Machine-learning estimates, not calculations

Formula & Symmetry & System & Method & Result \\
\hline
Hf0.5Zr0.5O2 in hafnia's polar orthorhombic form, with Hf and Zr in alternate (001) planes & - & Sc_Hf-Se_O pair & surrogate HSE06 & stabilization energy of the pair in Sc_Hf(-1) + Se_O(-2) → Sc_Hf–Se_O(-3) 0.09 eV \\
wurtzite GaN & - & nearest-neighbour pair of Be on the Ga sublattice and one Cu atom in an interstitial position & ML-estimated HSE06 & fixed-charge binding energy for Be_Ga(-1) + Cu_i(+2) → Be_Ga–Cu_i(+1) 2.07 eV \\
α-quartz SiO2 & - & nearest-neighbor pair of a N_i interstitial and an extra, interstitial H atom & surrogate HSE06 & binding energy with the Fermi level at mid-gap 3.53 eV \\
diamond cubic Si & Fd-3m & As on Si's site next to interstitial vanadium (V, which isn't a vacancy) & ML-estimated HSE & pair binding energy (energy released on pairing) for neutral pair from neutral constituents 0.49 eV \\
zinc-blende BAs & - & Si on As's site next to Y on B's site & surrogate HSE06 & fixed-charge binding energy for Si_As(-1) + Y_B(0) + h⁺ → Si_As–Y_B(0) 0.35 eV \\
monoclinic HfO2 & - & complex of C substituting for O and the W_Hf substitutional defect at nearest-neighbour separation & estimated HSE06 & binding energy, neutral complex from neutral partners 3.41 eV \\
beta-Si3N4 & - & Ag on Si's site next to a vacancy of Si & ML-estimated HSE06 & fixed-charge binding energy for Ag_Si(-1) + v_Si(-2) → Ag_Si–v_Si(-3) 0.72 eV \\
diamond & - & substitutional N on the C site and Zn on the C sublattice on neighbouring sites & ML-HSE06 & charge-conserving binding energy for N_C(+1) + Zn_C(-2) → N_C–Zn_C(-1) 4.52 eV \\
rock-salt MgO & - & nearest-neighbour pair of Sn on the Mg sublattice and the Mn-on-Mg substitution & ML-estimated HSE06 & energy lowering upon pairing, Mn_Mg(0) + Sn_Mg(0) → Mn_Mg–Sn_Mg(0) 0.31 eV \\
zinc-blende InP & - & Ni_i defect directly beside one N atom in an interstitial position & ML-estimated HSE06 & pair binding energy at total charge 0 0.63 eV \\
α-Al2O3 & - & substitutional P on the Al site next to the Li_i defect & ML-predicted HSE06 & binding energy of the neutral pair 2.99 eV \\
4H-SiC & - & nearest-neighbour pair of a single Au atom replacing Si and the Se_Si substitutional defect & ML-predicted HSE06 & binding energy of the complex formed via Au_Si(-1) + Se_Si(+2) → Au_Si–Se_Si(+1) 1.27 eV \\
bixbyite In2O3 & - & Ag in place of one In atom paired with a N atom occupying an O site & ML-estimated HSE06 & binding energy at E_F = the conduction band's bottom -0.38 eV \\
zinc-blende GaAs & - & substitutional C on the As sublattice paired with substitutional Re on the Ga sublattice & ML-estimated HSE06 & neutral binding energy 0.99 eV \\
anatase TiO2 & - & Se substituting for O in the first coordination shell of one La atom in place of a host Ti atom & estimated HSE06 & neutral complex dissociation energy 0.76 eV \\
hexagonal La2O3 & - & Be_La-C_O complex & surrogate HSE06 & binding energy of the neutral pair 3.61 eV \\
BN & F-43m & Ba at a site normally held by B paired with substitutional In on the B site at nearest-neighbour distance & ML-predicted HSE06 & association energy for Ba_B(+1) + In_B(+1) → Ba_B–In_B(+2) 0.64 eV \\
alpha-quartz GeO2 & P3121 & La_Ge-K_i pair & surrogate HSE06 & fixed-charge binding energy for La_Ge(-1) + K_i(+1) → La_Ge–K_i(0) 1.19 eV \\
monoclinic Ga2O3 & - & Sb-on-Ga substitution in the first coordination shell of one N atom in place of a host O atom & ML-estimated HSE06 & stabilization energy of the pair in N_O(-1) + Sb_Ga(0) → N_O–Sb_Ga(-1) 0.34 eV \\
molybdenite (MoS2) & P63/mmc & W at a site normally held by Mo adjacent to Sn at a site normally held by Mo & surrogate HSE06 & fixed-charge binding energy for Sn_Mo(-1) + W_Mo(0) → Sn_Mo–W_Mo(-1) -0.1 eV \\
germanium & - & sulfur atom occupying a germanium site paired with a lithium interstitial & ML-estimated HSE06 & reaction energy gain for S_Ge(0) + Li_i(+1) → S_Ge–Li_i(+1) 0.61 eV \\
monoclinic ZrO2 & P21/c & first-neighbour pair formed by a single Mg atom replacing Zr and a vacancy left by a missing Zr atom & ML-estimated HSE06 & binding energy of the -2 complex 0.6 eV \\
wurtzite AlN & P63mc & Ba substituting for Al as a nearest neighbour of substitutional Ti on the Al site & estimated HSE06 & energy lowering upon pairing, Ba_Al(-1) + Ti_Al(0) → Ba_Al–Ti_Al(-1) 0.27 eV \\
tungstenite (WS2) & P63/mmc & Al on W's site next to Se on S's site & ML-predicted HSE06 & neutral binding energy 0.02 eV \\
wurtzite ZnO & - & single Hf atom replacing Zn adjacent to the Re-on-Zn substitution & ML-predicted HSE06 & binding energy (positive if they attract) (Fermi level at the valence band's top) -2.29 eV \\
bulk 2H-WSe2 & - & substitutional Sc on the W site and a single O atom replacing Se on neighbouring sites & estimated HSE06 & defect-pair binding energy for O_Se(0) + Sc_W(-2) → O_Se–Sc_W(-2) 0.6 eV \\
In0.5Ga0.5As, with In and Ga in alternate (001) planes (the real alloy is mostly random) & - & complex of a La_In substitution and a rhenium atom occupying an indium site & surrogate HSE06 & complex binding energy for total charge +2 0.08 eV \\
sinoite (Si2N2O) & - & nearest-neighbor pair of Sn at a Si site and an Ag_Si substitution & surrogate HSE06 & pair binding energy at total charge -5 -1.89 eV \\
CaF2 & Fm-3m & complex of an extra, interstitial C atom and a F interstitial & ML-estimated HSE06 & binding energy of the complex formed via C_i(0) + F_i(-1) → C_i–F_i(-1) 0.42 eV \\